## KLaSiO4 [P4/nmm]
ML-DFT-r2SCAN results
vibrational free energy (100 K): 67.7 meV/atom

## K2Mn3H4P4O12 [R-3m]
ML-r²SCAN+U results
vibrational free energy (100 K): 106.8 meV/atom

## Sn3Ca5 [I4/mcm]
ML-DFT-r2SCAN results
vibrational free energy (100 K): 17.0 meV/atom

## HfK2F6 [C2/c]
ML-DFT-r2SCAN results
vibrational free energy (100 K): 43.0 meV/atom

## Bi2CrTi4 [I4/mcm]
ML-r²SCAN+rVV10 results
vibrational free energy (100 K): 26.9 meV/atom

## W2Ta2Mg2Ba6O19 [Amm2]
ML-DFT-r2SCAN results
vibrational free energy (100 K): 56.9 meV/atom

## TiMnCa3O7 [I4mm]
ML-r²SCAN+U results
vibrational free energy (100 K): 62.8 meV/atom

## beta-HgAg2I4
ML-r²SCAN+rVV10 results
vibrational free energy (100 K): -2.6 meV/atom

## ScZrNa3F10 [P4mm]
ML-DFT-r2SCAN results
vibrational free energy (100 K): 46.4 meV/atom

## ReV7Ta7BiO40 [P1]
ML-DFT-r2SCAN results
vibrational free energy (100 K): 68.9 meV/atom

## KN3H8 [C2221]
ML-DFT-r2SCAN results
vibrational free energy (100 K): 207.0 meV/atom

## TiSr2F8 [Fdd2]
ML-DFT-r2SCAN results
vibrational free energy (100 K): 46.9 meV/atom

## VSr2O4 [P-1]
ML-DFT-r2SCAN results
vibrational free energy (100 K): 54.9 meV/atom

## AlHf3Se [Cmcm]
ML-DFT-r2SCAN results
vibrational free energy (100 K): 25.6 meV/atom

## PuMgN2 [C2/m]
ML-DFT-r2SCAN results
vibrational free energy (100 K): 56.2 meV/atom

## Ag6SiO8Se [I41/amd]
ML-DFT-r2SCAN results
vibrational free energy (100 K): 53.1 meV/atom

## CaMgZn6Cd3S9O2 [Cc]
ML-DFT-r2SCAN results
vibrational free energy (100 K): 36.4 meV/atom

## HfTa2C9N4 [F-43m]
ML-DFT-r2SCAN results
vibrational free energy (100 K): 107.5 meV/atom

## Ti2CaSrBa3N6 [P2/c]
ML-DFT-r2SCAN results
vibrational free energy (100 K): 50.1 meV/atom

## Cu4Si3SnP8 [C2]
ML-DFT-r2SCAN results
vibrational free energy (100 K): 44.9 meV/atom

## RaCo2Sb2 [I4/mmm]
ML-DFT-r2SCAN results
vibrational free energy (100 K): 16.3 meV/atom

## In3Sc12La4S3N17 [P-1]
ML-DFT-r2SCAN results
vibrational free energy (100 K): 57.0 meV/atom

## Pd2YGe [Fm-3m]
ML-DFT-r2SCAN results
vibrational free energy (100 K): 9.9 meV/atom

## GaPrAg2O4 [P-3m1]
ML-r²SCAN+U results
vibrational free energy (100 K): 46.2 meV/atom

## Zn4CdS5 [P3m1]
ML-r²SCAN+rVV10 results
vibrational free energy (100 K): 33.8 meV/atom

## ZrRb2BrCl5 [I4mm]
ML-r²SCAN+rVV10 results
vibrational free energy (100 K): 15.2 meV/atom

## FrBH4 [P42/nmc]
ML-DFT-r2SCAN results
vibrational free energy (100 K): 171.5 meV/atom

## β-SnB4O7
ML-DFT-r2SCAN results
vibrational free energy (100 K): 116.8 meV/atom

## AlMn [P4/mmm]
ML-DFT-r2SCAN results
vibrational free energy (100 K): 43.1 meV/atom

## Bi2In2Na2Sb5As [Pm]
ML-r²SCAN+rVV10 results
vibrational free energy (100 K): 9.4 meV/atom

## RbKAgAs [P21/m]
ML-r²SCAN+rVV10 results
vibrational free energy (100 K): 8.7 meV/atom

## Ba2Zr3O8 [C2/m]
ML-r²SCAN+U results
vibrational free energy (100 K): 55.5 meV/atom